A fitted model's guesses for materials that may not exist (not calculations)

[ML-r²SCAN with HSE06's shift] amorphous 72.2Al2O3–13Li2O–14.8TiO2 (mol%) (remark: a learned potential made the glass; this method failed a lab check): estimated Tauc gap = 4.44 eV
[ML-r²SCAN with HSE06's shift] amorphous 57HfO2–21.2La2O3–21.8PbO (mol%) (remark: a learned potential made the glass; this method failed a lab check): estimated Tauc gap = 3.74 eV
[ML-r²SCAN with HSE06's shift] amorphous 54.3La2O3–36.2Y2O3–9.5TiO2 (mol%) (remark: a learned potential made the glass; this method failed a lab check): estimated Tauc gap = 4.79 eV
[ML-r²SCAN with HSE06's shift] amorphous 55Al2O3–32B2O3–13La2O3 (mol%) (remark: a learned potential made the glass; this method failed a lab check): estimated Tauc gap = 6.56 eV
[ML-r²SCAN with HSE06's shift] amorphous Sn51Ge6Ga43 (remark: a learned potential made the glass; this method failed a lab check): estimated Tauc gap = 0.42 eV
[ML-r²SCAN with HSE06's shift] amorphous Sb76Y11Se13 (remark: a learned potential made the glass; this method failed a lab check): estimated Tauc gap = 0.43 eV
[ML-r²SCAN with HSE06's shift] amorphous 73.4ZnO–20.2HfO2–3.7Al2O3–2.7In2O3 (mol%) (remark: a learned potential made the glass; this method failed a lab check): estimated Tauc gap = 3.07 eV
[ML-r²SCAN with HSE06's shift] amorphous 55.7Al2O3–20.8B2O3–12.3Na2O–11.3GeO2 (mol%) (remark: a learned potential made the glass; this method failed a lab check): estimated Tauc gap = 5.42 eV